Surrogate-model predictions

At the ML-predicted r2SCAN+rVV10 level, Pm-3m CuAu3(110) on Pm-3m AuZn(111) shows a work of separation of 2.65 J m⁻².